Surrogate-model predictions

{"compound": "film of Ta2B(101) on LiNbO2(0001)", "method": "surrogate r2SCAN+rVV10", "remark": "this method failed a lab check: work of separation", "ideal work of separation [J/m2]": 1.23}
{"compound": "film of Pt(111) on Sr2NI(0001)", "method": "surrogate r2SCAN+rVV10", "remark": "this method failed a lab check: work of separation", "ideal work of separation [J/m2]": 0.45}
{"compound": "film of Nb3Se4(10-10) on Ba2NF(0001)", "method": "surrogate r2SCAN+rVV10", "remark": "this method failed a lab check: work of separation", "ideal work of separation [J/m2]": 0.76}
{"compound": "film of TaS2(0001) on Nb3B2(100)", "method": "surrogate r2SCAN+rVV10", "ideal work of separation [J/m2]": 2.26}
{"compound": "film of YRh2(110) on InSb(110)", "method": "surrogate r2SCAN+rVV10", "remark": "this method failed a lab check: work of separation", "ideal work of separation [J/m2]": 2.36}
{"compound": "Na(110)/Nb-terminated 211 MAX-type Nb2AlC(0001)", "method": "surrogate r2SCAN+rVV10", "remark": "this method has passed no lab check, and failed one on pairs that react", "ideal work of separation [J/m2]": 1.46}
{"compound": "R-3m Ti8C5(01-12) on I-4 ZnGa2Te4(100)", "method": "surrogate r2SCAN+rVV10", "remark": "this method failed a lab check: work of separation", "ideal work of separation [J/m2]": 1.61}
{"compound": "Pm-3m TiRu(100) on P-3m1 Sb2Te(0001)", "method": "surrogate r2SCAN+rVV10", "ideal work of separation [J/m2]": 2.38}
{"compound": "RuAl(110)/Hf-terminated orthorhombic perovskite-type SrHfO3(010)", "method": "surrogate r2SCAN+rVV10", "remark": "this method failed a lab check: a work of adhesion's change between two substrates", "ideal work of separation [J/m2]": 1.56}
{"compound": "film of Ni3B(001) on NiSb(10-10)", "method": "surrogate r2SCAN+rVV10", "ideal work of separation [J/m2]": 2.97}
{"compound": "film of Ho(0001) on K2SO4(001)", "method": "surrogate r2SCAN+rVV10", "remark": "this method failed a lab check: work of separation", "ideal work of separation [J/m2]": 0.47}
{"compound": "film of Na(110) on BaBiO3(010)", "method": "surrogate r2SCAN+rVV10", "remark": "this method failed a lab check: work of separation", "ideal work of separation [J/m2]": 1.6}